Values estimated by a neural network for real and hypothetical materials:

amorphous Co77Ni23 oxide by ML-r²SCAN+rVV10 (remark: a learned potential made the glass) => average distance between bonded atoms 2.010 Å
amorphous ZnO-Ga$_2$O$_3$-In$_2$O$_3$ (molar ratio 81:10.7:8.3) by ML-r²SCAN+rVV10 (remark: a learned potential made the glass) => average distance between bonded atoms 1.993 Å
amorphous As$_{49}$S$_{51}$ (at.%) by ML-r²SCAN+rVV10 (remark: a learned potential made the glass) => average distance between bonded atoms 2.319 Å
amorphous Si97B3 oxynitride with 68% N by ML-r²SCAN+rVV10 (remark: a learned potential made the glass) => average distance between bonded atoms 1.702 Å